Surrogate-model predictions

ML-estimated HSE06 gives the Ta–Fe complex (Ta(In)–Fe(Ga)) in InGaZnO4 (P2/m, No. 10) (ordered mixed crystal) (remark: shallow levels aren't counted) a (+2/+1) level relative to the valence band maximum of 2.04 eV.
ML-predicted HSE06 predicts that the Sn–Nb complex (Sn(Ga)–Nb(Ga)) in GaP (remark: shallow levels aren't counted) has a (+3/+2) level relative to the valence band maximum of 0.24 eV.
ML-HSE06 gives O on F's site next to P on F's site in CaF2 (Fm-3m) an Eb for O(F) (q = 0) + P(F) (q = +1) -> (O(F)-P(F)) (q = +1) (> 0 is attractive) of 2.77 eV.
ML-HSE06 predicts that Va(C)-mediated W(C) diffusion in 4H-SiC (neutral) has a migration barrier of 4.99 eV.
surrogate HSE06 predicts that the Ge–Cu complex (Ge(Ga)–Cu(Ga)) in GaN has an Eb for neutral pair from neutral constituents (> 0 is attractive) of 3.05 eV.
ML-estimated r2SCAN gives Cr interstitial migration in α-quartz SiO2 (+1 charge state) a migration barrier of 0.35 eV.
estimated HSE06 gives the Ta–Ag complex (Ta(Al)–Ag(Al)) in sapphire (Al2O3) an Eb for Ag(Al) (q = -2) + Ta(Al) (q = -1) -> (Ag(Al)-Ta(Al)) (q = -3) (> 0 is attractive) of -0.18 eV.
ML-r2SCAN gives Bi interstitial migration in monoclinic ZrO2 (+5 charge state) a migration barrier of 2.3 eV.
estimated HSE06 predicts that the Mg–Be complex (Mg(B)–Be(B)) in c-BAs has an Eb for neutral pair from neutral constituents (> 0 is attractive) of 0.18 eV.
surrogate HSE06 gives As on In's site next to interstitial Cr in bixbyite In2O3 (Ia-3) an Eb for As(In) (q = 0) + Cr(i) (q = +1) -> (As(In)-Cr(i)) (q = +1) (> 0 is attractive) of 1.22 eV.
estimated HSE06 gives the Zn–Si complex (Zn(Hf)–Si(Hf)) in HfZrO4 (Pc, No. 7) (ordered mixed crystal) (remark: shallow levels aren't counted) a (−1/−2) level's depth below the conduction band minimum of 4.21 eV.
ML-HSE06 gives the Zn–Te complex (Zn(Sn)–Te(O)) in rutile SnO2 (remark: shallow levels aren't counted) a (−1/−2) level relative to the valence band maximum of 2.29 eV.
ML-HSE06 gives the Nb–Mg complex (Nb(Hf)–Mg(Hf)) in HfSiO4 (I41/amd, No. 141) (remark: shallow levels aren't counted) a (+1/0) level relative to the valence band maximum of 0.68 eV.
surrogate HSE06 gives the W–Nb complex (W(Hf)–Nb(Hf)) in monoclinic HfO2 an Eb for Nb(Hf) (q = +1) + W(Hf) (q = 0) -> (Nb(Hf)-W(Hf)) (q = +1) (> 0 is attractive) of 0.05 eV.
ML-predicted HSE06 predicts that the Mn–Li complex (Mn(i)–Li(Al)) in AlN (remark: shallow levels aren't counted) has a (+3/+2) level's depth below the conduction band minimum of 4.87 eV.
ML-r2SCAN gives Va(Ni)-mediated B(Ni) diffusion in Ni a migration barrier of 1.13 eV.
surrogate HSE06 gives the F–Na complex (F(i)–Na(B)) in c-BN (remark: shallow levels aren't counted) a (−1/−2) level's depth below the conduction band minimum of 2.87 eV.
ML-estimated HSE06 predicts that the Li–In complex (Li(Sn)–In(Sn)) in α-SnO (P4/nmm, No. 129) (remark: shallow levels aren't counted) has a (−1/−2) level relative to the valence band maximum of 0.24 eV.
ML-r2SCAN predicts that Au interstitial migration in ZnTe (+1 charge state) has a migration barrier of 0.38 eV.
estimated HSE06 predicts that Hf on La's site next to Sn on La's site in hexagonal La2O3 (P-3m1) has an Eb for neutral pair from neutral constituents (> 0 is attractive) of 2.27 eV.
surrogate r2SCAN gives S migration by the vacancy mechanism in CoSi2 (Fm-3m) (fluorite-type, on Si's site, paired with a vacancy of Si) a migration barrier of 1.99 eV.
ML-predicted HSE06 gives the Na–H complex (Na(i)–H(i)) in Ge an Eb for neutral pair from neutral constituents (> 0 is attractive) of 1.36 eV.
ML-HSE06 predicts that the Sr–Si complex (Sr(In)–Si(P)) in InP (remark: shallow levels aren't counted) has a (+1/0) level relative to the valence band maximum of 0.1 eV.
ML-HSE06 predicts that Na on Zn's site next to interstitial Ni in wurtzite ZnO (P63mc) has an Eb for neutral pair from neutral constituents (> 0 is attractive) of 3.16 eV.
estimated HSE06 predicts that a vacancy of Si next to interstitial Cu in zinc-blende SiGe (F-43m) (an ordered alloy) has an Eb for Va(Si) (q = 0) + Cu(i) (q = +1) -> (Va(Si)-Cu(i)) (q = +1) (> 0 is attractive) of 1 eV.
ML-predicted r2SCAN predicts that Va(N)-mediated I(N) diffusion in β-Si3N4 (-1 charge state) has a migration barrier of 4.97 eV.
ML-HSE06 gives interstitial F next to interstitial K in rutile GeO2 (P42/mnm) an Eb for F(i) (q = -1) + K(i) (q = +1) -> (F(i)-K(i)) (q = 0) (> 0 is attractive) of 0.82 eV.
ML-predicted HSE06 predicts that Mo on Si's site next to interstitial Cl in Si2N2O (Cmc21) has an Eb for Mo(Si) (q = 0) + Cl(i) (q = 0) -> (Mo(Si)-Cl(i)) (q = 0) (> 0 is attractive) of 1.64 eV.
estimated HSE06 gives the Cl–B complex (Cl(i)–B(Mo)) in 2H-MoS2 an Eb for Fermi level at the valence band maximum (> 0 is attractive) of 1.38 eV.
ML-r2SCAN gives B interstitial migration in AlAs (+3 charge state) a migration barrier of 0.75 eV.
estimated HSE06 predicts that the Cu–Nb complex (Cu(i)–Nb(Ti)) in rutile TiO2 (remark: shallow levels aren't counted) has a (+1/0) level's depth below the conduction band minimum of 0.25 eV.
estimated HSE06 predicts that Br interstitial migration in Si (-1 charge state) has a migration barrier of 1.2 eV.